Machine-learning estimates, not calculations

Pm-3m SrHg(110) on Pm-3m HfIr3(111) was studied in ML-predicted r2SCAN+rVV10, where its work of separation (WoS) equals 2.5 J m⁻².
Within ML-predicted r2SCAN+rVV10, Hf(0001) on C(111) (diamond structure) (remark: this method failed its lab check) is found to have an interfacial cleavage energy of 3.1 J m⁻².
Within ML-predicted r2SCAN+rVV10, the Sn(101) (I41/amd)/In(001) (I4/mmm) interface is found to have a work of separation (WoS) of 1 J m⁻².
Within ML-predicted r2SCAN+rVV10, the YSi(111) (Cmcm)/ZrN(100) (Fm-3m) interface is found to have a work of separation (WoS) of 1.4 J m⁻².
Within ML-predicted r2SCAN+rVV10, the BaPd(010) (Cmcm)/Ba2NF(10-14) (R-3m) interface (remark: this method failed a lab check: work of separation) is found to have a work of separation (WoS) of 0.5 J m⁻².
Fm-3m Pd(110) on P4/mmm MnAl(001) was studied in ML-predicted r2SCAN+rVV10, where its work of separation (WoS) equals 4.8 J m⁻².
the Ga(111) (Cmce)/Sn(100) (I41/amd) interface was studied in ML-predicted r2SCAN+rVV10, where its work of separation (WoS) equals 1.2 J m⁻².
Within ML-predicted r2SCAN+rVV10, P4/mmm TaRu(110) on Pn-3m SiC2N4(100) (remark: this method failed a lab check: work of separation) is found to have a work of separation (WoS) of 1.7 J m⁻².
Within ML-predicted r2SCAN+rVV10, the TiRu(111) (Pm-3m)/Fe4N(110) (Pm-3m) interface is found to have a work of separation (WoS) of 4.6 J m⁻².
the NbPd3(101) (I4/mmm)/PdTe2(0001) (P-3m1) interface was studied in ML-predicted r2SCAN+rVV10, where its work of separation (WoS) equals 2.9 J m⁻².
the LaCu2(0001) (P6/mmm)/Cu6Sn5(001) (C2/c) interface was studied in ML-predicted r2SCAN+rVV10, where its work of separation (WoS) equals 2.5 J m⁻².
the Pt2Ge3(100) (Pnma)/Co2FeGa(111) (Fm-3m) interface was studied in ML-predicted r2SCAN+rVV10, where its work of separation (WoS) equals 4.2 J m⁻².